Compound & Functional & Remark & Result \\
\hline
gallium arsenide/In0.1875Al0.0625Ga0.75As on a (110) GaAs substrate & ML-HSE06 with spin–orbit coupling & this method failed a lab check & valence-band offset (GaAs minus In0.1875Al0.0625Ga0.75As) -0.07 eV \\
ZnSeTe (Te content 62.5%)/In0.3125Al0.25Ga0.4375As on a (001) InP substrate & ML-HSE06 with spin–orbit coupling & this method failed a lab check & valence-band offset (ZnSe0.375Te0.625 minus In0.3125Al0.25Ga0.4375As) -0.17 eV \\
AlGaN (Al content 6.25%)/InGaN (In content 25%) on a (0001) AlN substrate & ML-HSE06 with spin–orbit coupling & this method failed a lab check & valence-band offset (Al0.0625Ga0.9375N minus In0.25Ga0.75N) -0.41 eV \\
GaAs0.3125Sb0.6875/In0.5625Al0.4375As on InP(001) & ML-HSE06 with spin–orbit coupling & this method failed a lab check & valence-band offset (GaAs0.3125Sb0.6875 minus In0.5625Al0.4375As) 0.82 eV \\